# Predictions of a model fitted to DFT for possibly hypothetical materials

amorphous Zn70Pd30 oxide; ML-r2SCAN+rVV10 (remark: a learned potential made the glass); E-modulus: 85 GPa
RaAtF in P4/nmm; ML-r2SCAN+rVV10; m_h: 1.37 m0
Ag₅HgSi in P4/mmm, tetragonal; ML-DFT (r2SCAN); bulk modulus B: 94 GPa
Ti₄TaC₅ in I4/mmm, tetragonal; ML-DFT (r2SCAN); ħω_p: 4.69 eV
ZnO(0001)A on Sr₂PdO₃(001); ML-r2SCAN+rVV10 (remark: this method failed a lab check); interfacial work of separation: 1.62 J/m2
WIr3 on ZnO(10-10); ML-r2SCAN with HSE06 band edges (remark: this method failed a lab check); n-type barrier height: 0.06 eV
α-Sr, single silver impurity atom; ML-DFT (r2SCAN); enthalpy of dissolution of the solute from its elemental form: 0.26 eV
Pt3In on Si(110); ML-DFT (r2SCAN); interface energy: -1.28 J/m2
amorphous indium-antimony-tellurium-selenium (23 at.% In, 19 at.% Sb, 11 at.% Te and 47 at.% Se); ML-r2SCAN+rVV10 (remark: a learned potential made the glass); energy of formation from the elements: -0.37 eV/atom
KHfS₂F(111) slab in P2₁/m, monoclinic; ML-DFT (r2SCAN); VBM depth below vacuum: 5.73 eV
amorphous Ca17Sb25Te23Se35; ML-r2SCAN+rVV10 (remark: a learned potential made the glass); E-modulus: 24.8 GPa
PuOs₃B₂(303̄1) slab in P6/mmm, hexagonal; ML-DFT (r2SCAN); surface formation energy: 2.62 J/m2
Be₃VFeAg in P4/mmm, tetragonal; ML-DFT (r2SCAN); ħω_p: 3.51 eV
Tl₂In₁₀SnSc₂Te₁₉ in C2, monoclinic; ML-hybrid DFT (HSE06); predicted bandgap: 1.38 eV
YAgO in Cmce, orthorhombic, vacancy-mediated O self-diffusion, path: the easiest; ML-r2SCAN on a learned potential's paths; diffusion energy barrier: 1.47 eV
HgGa₁₅Ge₈Te₈ in C2, monoclinic; ML-r2SCANh; heat of formation: -0.20 eV/atom